Within ML-r²SCAN, paired In-on-Sn and Sn-on-In antisites in SnIn3 (P-4m2) (charge: 0) is found to have a close anti-site pair energy of 0.06 eV.
ML MoSSe (Se side down)/Sc (10-10) was studied in ML-r2SCAN+rVV10, where its ideal work of separation (unrelaxed) equals 2.56 J m-2.
BaIn2Se2Te2 (Cccm) (calculated at 300 K) was studied in ML-r2SCAN+rVV10, where its κ_L (isotopically pure) equals 1.51 W/(m K).
Within ML-HSE06 + spin-orbit coupling, an Al0.625In0.375Sb/InAs heterostructure, pseudomorphic on InP(001) (remark: this method failed a lab check) is found to have a valence-band edge of In0.375Al0.625Sb above that of InAs of 0.62 eV.
Si10H13BrMo2O4 (P21) was studied in ML-r2SCAN+rVV10, where its hole effective mass equals 6.1 m_e.
Within ML-RPBE, the (001) surface of Cu2Au3 (Cmcm) is found to have a N adsorption energy (RPBE) of 2.23 eV.
bilayer ZrI2 was studied in ML-r2SCAN+rVV10 (remark: this method failed a lab check), where its interlayer separation energy equals 0.250 J m-2.
Within ML-r²SCAN, the (100) surface plane of HoFeC2 (Amm2) is found to have a workfunction of 2.22 eV.
Within ML-r2SCAN+rVV10 with HSE06 band edges, Ta (110) in contact with ScPO4 (100) is found to have a φ_Bn of 1.90 eV.
Within ML-r2SCANh, CsNa3Nb4N2O17 (P-1) is found to have a static relative permittivity of 11.5.
Within ML-r2SCAN+rVV10, a neutral S vacancy in Sr8Cd4HgP4S7 (P-1) (S-rich) is found to have a defect formation enthalpy ΔH_f of 4.32 eV.
Within an ML model of a dielectric-dependent hybrid + spin-orbit coupling, a β-Al1.25In0.25Ga0.5O3/β-Ga1.75Al0.25O3 heterostructure, pseudomorphic on β-Al0.5Ga1.5O3(001) (remark: this method failed a lab check) is found to have a valence-band edge of β-Al1.25In0.25Ga0.5O3 above that of β-Al0.25Ga1.75O3 of -0.19 eV.